ML estimates for materials that may not exist (not calculations).

W (110) on N-terminated tungsten carbide-type TaN (10−12) by ML-r²SCAN+rVV10 (remark: this method failed a lab check) => work of separation 3.74 J/m²
TaVGe<sub>4</sub> in C2/m by ML-r2SCAN meta-GGA => plasma frequency 4.98 eV
Ho5Pt2Te2 in Cmce by ML-r2SCAN meta-GGA => shear elastic modulus 24.7 GPa
Gd<sub>2</sub>CuTiO<sub>6</sub> in P2<sub>1</sub>/c by ML-r²SCAN+U+rVV10 => m<sub>e</sub>* 3.3 m_0